ML estimates

According to ML-HSE06 + SOC, the In0.25Al0.25Ga0.5As/ZnSe heterojunction, coherently strained to (001)-oriented GaAs0.25Sb0.75 (remark: this method failed a lab check) has an electron barrier from the first layer into the second of 0.2 eV.
At the ML-r²SCAN level, CsSi2N3 (No. 36) shows an electronic permittivity of 4.4.
At the ML-r2SCAN+rVV10 level, Pt9Te16 (No. 10) shows an estimated band gap of 0.0 eV.
At the ML-r²SCAN level, Na2PtCuSn2 (No. 156) shows a shear modulus of 23 GPa.
At the ML-r²SCAN level, CsKRbSbF6 (No. 144) shows a formation energy of -2.8 eV/atom.
According to ML-r2SCAN+U, Ba3Ni2S5 (No. 17) has an estimated band gap of 0.9 eV.
At the ML-r²SCAN level, YVO2(SeO3)2 (No. 39) shows an estimated band gap of 1.5 eV.
At the ML-r2SCAN+rVV10 with HSE06 band edges level, the lithium niobate-structured LiTaO3(10−10)/Nb(110) interface shows an electron barrier of 0.8 eV.